Approximate values from a learned model

SrCaMnGaO5 (space group C2) was studied in ML-r2SCAN+U, where its highest phonon frequency equals 757 cm-1. Within ML-DFT-r2SCAN, Ta2V8CdO13 (space group R3) is found to have a highest phonon frequency of 702 cm-1. Within ML-DFT-r2SCAN, Y5Al3Co (space group P-31m) is found to have a highest phonon frequency of 279 cm-1. Within ML-r2SCAN+U, SrPO3 (space group Cm) is found to have a highest phonon frequency of 1161 cm-1. Within ML-DFT-r2SCAN, Hf2Se (space group C2/m) is found to have a highest phonon frequency of 211 cm-1. Within ML-r2SCAN+U, CaZnCo(AsO4)2(O2) (space group P-1) is found to have a highest phonon frequency of 922 cm-1. TlScO3 (space group R-3c) was studied in ML-DFT-r2SCAN, where its highest phonon frequency equals 651 cm-1. scandium(III) telluride (space group P-31c) was studied in ML-r2SCAN+rVV10, where its highest phonon frequency equals 277 cm-1. calcium disulfide (space group Immm) was studied in ML-DFT-r2SCAN, where its highest phonon frequency equals 477 cm-1. Within ML-DFT-r2SCAN, Ag3TaTeS3 (space group R3m) is found to have a highest phonon frequency of 395 cm-1. Within ML-DFT-r2SCAN, CuMgP2O7 (space group P-1) is found to have a highest phonon frequency of 1259 cm-1. Within ML-r2SCAN+rVV10, AgGa5Se8 (space group F-43m) is found to have a highest phonon frequency of 259 cm-1.